Learned estimates of DFT results for real and hypothetical materials (not simulated directly):

1. Na3MnF6 (P2_1/c, #14): ML-hybrid DFT (HSE06) estimated band gap 3.6 eV
2. NaBiP2S6 (P2_1, #4): ML-hybrid DFT (HSE06) estimated band gap 3.0 eV
3. Ag2HgSiTeSe3 (C2/m): ML-hybrid DFT (HSE06) estimated band gap 0.9 eV
4. CsDySb4P2Se13 (P2_12_12_1, #19): ML-hybrid DFT (HSE06) (remark: 4f levels left out) estimated band gap 2.1 eV
5. KNaBeGeO4 (I-4, #82): ML-hybrid DFT (HSE06) estimated band gap 5.9 eV
6. Be8Zn21Hg3Se32 (P42/mcm): ML-G0W0 with spin-orbit coupling estimated band gap 2.5 eV
7. Sr4La3Mn7AlO24 (R3, #146): ML-hybrid DFT (HSE06) estimated band gap 2.2 eV
8. Tl3P11 (Cm, #8): ML-HSEsol estimated band gap 1.0 eV